{"compound": "LaNb12Bi3O36", "space_group": "P-3c1", "method": "ML-r2SCAN", "effective mass of holes [m_e]": 2.75}
{"compound": "Sb4O5F2", "space_group": "P21/c", "method": "ML-r2SCAN", "effective mass of holes [m_e]": 1.95}
{"compound": "Ca2MgP2", "space_group": "Cmc21", "method": "ML-r²SCAN+rVV10", "effective mass of holes [m_e]": 0.75}
{"compound": "C13H14OS", "space_group": "P-1", "method": "ML-r²SCAN+rVV10, averaged at 300 K", "avg. mh* [m_e]": 7.3}
{"compound": "In7Cl9", "space_group": "Im-3m", "method": "ML-r²SCAN+rVV10", "effective mass of holes [m_e]": 0.98}
{"compound": "Bi2SeSCl2", "space_group": "Pm", "method": "ML-r²SCAN+rVV10", "effective mass of holes [m_e]": 1.52}
{"compound": "Y5FeTi3O15", "space_group": "Cm", "method": "ML-r²SCAN+U", "effective mass of holes [m_e]": 6.5}
{"compound": "Sr5Br8Cl2", "space_group": "P4/n", "method": "ML-r²SCAN+rVV10", "effective mass of holes [m_e]": 4.0}